Neural-network predictions for known or invented materials (not simulated directly):

Within ML-r²SCAN+rVV10, a-Al$_{2}$O$_{3}$-ZrO$_{2}$-La$_{2}$O$_{3}$ (33.6 mol% Al$_{2}$O$_{3}$ and 19.1 mol% La$_{2}$O$_{3}$, balance ZrO$_{2}$) (remark: a learned potential made the glass) is found to have a Young's modulus of 116 GPa.
Within an ML model of a learned potential, a-SiO$_{2}$-TiO$_{2}$-SrO (19 mol% TiO$_{2}$ and 17 mol% SrO, balance SiO$_{2}$) is found to have a density ρ of 2.86 g/cm^3.
amorphous Ga$_{2}$O$_{3}$/ZnO/Al$_{2}$O$_{3}$-doped SiO$_{2}$ (14.2 mol% Ga$_{2}$O$_{3}$, 5.9 mol% ZnO and 4.1 mol% Al$_{2}$O$_{3}$) was studied in ML-r²SCAN+rVV10 (remark: a learned potential made the glass), where its density ρ equals 2.87 g/cm^3.
Cu$_{2}$MnSiS$_{4}$ (Pmn2$_{1}$) was studied in ML-HSE06, where its enthalpy of formation equals -0.76 eV atom⁻¹.
Within ML-r2SCAN, Y$_{2}$BeAlCoO$_{7}$ (P2$_{1}$) is found to have an estimated band-gap energy of 1.32 eV.
a-Si$_{0.61}$Mg$_{0.39}$O$_{1.19}$N$_{0.28}$ was studied in ML-HSE06 (remark: a learned potential made the glass), where its estimated bandgap with tail states equals 4.49 eV.
Within ML-RPBE, the (100) surface of Y15Ni3P4Pd9Rh4 (I-4m2) is found to have a RPBE-calculated oxygen adsorption energy ΔE_O* of -2.10 eV.
Within ML-HSE06, iridium tantalum oxide (IrTaO$_{5}$) (Cc) is found to have an estimated band-gap energy of 0.95 eV.